Source of all values: a machine-learned model estimating the named method's output, not calculations or measurements. Some random noise has been added.

In ML-estimated HSE06, the complex binding energy (sum of the two neutral formation energies minus that of the neutral pair) associated with interstitial B and P on the Si sublattice in adjacent positions in the SiGe (F-43m) lattice is 1.6 eV.
Density functional theory with ML-estimated r2SCAN puts the interfacial segregation energy (energy at the preferred interface site, taking the semiconductor interior as zero) for the Mo3Ga/Si(111) interface with a single Ta interstitial (remark: an idealized interface) at -2.8 eV.
This section concerns a pair of adjacent defects in SiGe, ordered as zinc blende (the real alloy is random) comprising the Sn-on-Si substitution and an interstitial C atom, whose pair stabilization energy (energy saved by combining two neutral defects into a neutral complex) in ML-estimated HSE06 is 0.4 eV.
Here the pairwise binding energy for SiGe, ordered as zinc blende (the real alloy is random) containing N on the Si sublattice and Cr on the Si sublattice as nearest neighbours (remark: all defects neutral) is given by ML-estimated HSE06 as 1.7 eV.
The short answer is that the ML-estimated HSE06 total binding energy for the dopant-decorated vacancy Al2SnV in Ge (Fd-3m) (remark: all defects neutral) is 1.73 eV.
The ML-estimated r2SCAN+rVV10 number for the work of separation (relaxed separated slabs minus the joined interface, per unit area, with the impurity on its preferred side) of Cu(001) bonded to ZrO2-ended BaZrO3(001) (cubic perovskite structure) with a sheet density of 4.5e14 Cl atoms per cm² in between (remark: this method failed a lab check: a work of adhesion's change between two substrates) is 0.53 J/m2.
[ML-estimated r2SCAN] The segregation energy (best interface site versus semiconductor bulk, negative values favour pile-up) for an interstitial Ni atom at the boundary between Si(111) and a film of Zr5Si3 (remark: an idealized interface) is -1.8 eV.
The ML-estimated r2SCAN+rVV10 result for the impurity-modified work of separation of Bi(0001) on bixbyite-type In2O3(110) with a sheet density of 1.4e15 C atoms per cm² where the two meet (remark: this method failed a lab check: a work of adhesion's change between two substrates) is 0.56 J/m².
If ML-estimated HSE06 is used for the F_Mo substitutional defect adjacent to a single F adatom in monolayer MoTe2 (remark: all defects neutral), the resulting defect-pair binding energy is about 2.0 eV.
For interstitial Pd trapped at the O vacancy in SrTiO3 (remark: all defects neutral), the pair binding energy expected from ML-estimated HSE06 is about 2.2 eV.
Estimated total neutral-cluster binding energy for a monovacancy with one P and two Be substituted in its first shell in Si (ML-estimated HSE06): 4.49 eV.
With exchange and correlation described by ML-estimated HSE06, the neutral-state binding energy for a single B atom replacing Ti next to a single Na interstitial in tetragonal SrTiO3 is 4.4 eV.
Estimated relaxed work of adhesion for Mg(0001) in contact with Sc2O3(110) (bixbyite structure) across an interface containing F at 1.07 monolayer coverage (remark: not checked against measurements) (ML-estimated r2SCAN): about 1.2 J/m2.
Note that the ML-estimated r2SCAN interface segregation energy for P at a site normally held by Si at the Si(001) face beneath a layer of amorphous Mg0.8Al0.2O1.1 (remark: an idealized interface; a learned potential made the glass) is -0.7 eV.
For the segregation energy (energy change on moving the dopant from inside the semiconductor to its most stable interface site) for the Ta interstitial at the plane of contact between Ca and Ge(001) (remark: an idealized interface), the ML-estimated r2SCAN value is -3.18 eV.
The interfacial work of separation (both surfaces relaxed, impurity retained by the one that binds it more strongly) for Co(0001)/SrO-ended cubic perovskite-type SrTiO3(001) with Cl at 0.20 monolayer coverage between film and substrate (remark: not checked against measurements), according to ML-estimated r2SCAN, is 0.21 J/m2.
Using ML-estimated HSE06, we find that the interstitial detachment energy (cost of moving the added interstitial far from the cluster, all species neutral) for the complex formed when an extra Al atom between lattice sites joins a vacancy with four Se on neighbouring lattice sites in silicon is 0.6 eV.
Method: ML-estimated r2SCAN; property: interfacial dopant segregation energy; structure: substitutional Be at the buried interface of Ca (fcc)-covered Si(110) (remark: an idealized interface); value: -1.36 eV.
